Predictions of a model fitted to DFT for known or invented materials (not first-principles results)

According to ML-GW (G₀W₀@r2SCAN), SrB2O4 in #193 has a predicted band gap of 7.86 eV.

At the ML-HSE06 level, TaPdSe5 in Cmcm shows a predicted band gap of 0.00 eV.

According to ML-HSE06, TaVCrFeO6 in #63 has a predicted band gap of 2.27 eV.

According to ML-HSE06, Ra2HfSnO6 in Fm-3m has a predicted band gap of 5.40 eV.

At the ML-HSE06 level, BaZnSi3 in #62 shows a predicted band gap of 0.00 eV.

At the ML-DD-r2SCANH level, CaScO(BO3) in #62 shows a predicted band gap of 7.77 eV.

According to ML-HSE06, Na3PaS4 in #65 has a predicted band gap of 2.72 eV.

At the ML-HSE06 level, Mg2Ga2Tc2O9 in #129 shows a predicted band gap of 3.26 eV.

According to ML-HSE06, K4AuO4 in #87 has a predicted band gap of 0.75 eV.

At the ML-HSE06 level, TlRuO2Br8 in #12 shows a predicted band gap of 0.57 eV.

At the ML-HSE06 level, LaZn3P3 in #12 shows a predicted band gap of 0.70 eV.

At the ML-HSE06 level, BiBO3 in #15 shows a predicted band gap of 4.29 eV.

According to ML-HSE06, LaScBr6 in #5 has a predicted band gap of 4.40 eV.

At the ML-HSE06 level, Ca2CrVS6 in #146 shows a predicted band gap of 0.84 eV.

According to ML-HSE06, Te3TiBi2 in P-3m1 has a predicted band gap of 0.00 eV.

At the ML-GW (G₀W₀@r2SCAN) level, Li3Ca3V5Co8Si8 in #25 shows a predicted band gap of 0.31 eV.